Estimated by a model fitted to DFT

[surrogate r2SCAN+rVV10] hexagonal PdTe(0001) with a tetragonal Nb5Te4(110) overlayer: ideal work of separation (W_sep) = 1.16 J/m²
[surrogate r2SCAN+rVV10] cubic YPd3(100) with an A15 Cr3Si(100) overlayer: ideal work of separation (W_sep) = 3.78 J/m²